Estimates, from a fitted model

Columns: ML-estimated band gap [eV]; ML-estimated volume per atom [Å³ per atom]
InAgGe2S6 is 2.30 22.2
Pt0.05Ti0.95SiFe2 is 0.35 11.63
SmZnAsSe is 1.34 23.6
BaLaAgS3 is 2.67 25.7
SiGeOs is 0.68 14.84
Ga0.2H0.8 is 7.45 13.24
Zr2SeN2 (I4/mmm) is 2.49 15.18
Na4SrSe3O12 is 4.59 14.41
CsZr6S4N11 is 2.17 15.58
Na2TiO3 is 4.18 13.04
TaAg2I3O11 is 3.13 14.84
Na2MgSe2 is 3.30 24.7
Nd0.6Tb0.4VO4 is 3.46 14.08
ordered Zn0.5Cd1.5SCl2 is 3.27 24.1
CsBa2SnSe4F (P21/c) is 2.35 31.6
Lu0.9Eu0.1PO4 is 8.04 11.75
Gd(LiS)3 is 3.47 18.28
K4IrSe4 (C2/m) is 1.10 30.4
BeGe0.92Sn0.08P2 is 1.77 17.64
SrNi2P4RuF30 is 3.28 13.59
MgInAsO5 (Pnma) is 4.45 12.56
Eu2HfO4 is 1.98 15.04
Cs2CuIn3Se6 is 1.66 31.9
In3BrSe4 is 1.79 28.8
La2Ga0.33SbSe0.3S4.7 is 1.81 24.3
Co2GeMnSe4 is 1.13 20.5
H6PtBr6O20 is 2.65 13.03
Ba1.5Sr0.5CuO2I2 is 2.00 25.5
Na3PrO3 is 4.21 15.04
Cs3Ge0.01Hf1.99P5S18 is 2.80 27.4
In0.25Al0.75Se is 2.29 25.7
Sr5Ti2.4Pt1.6O13 is 2.14 12.45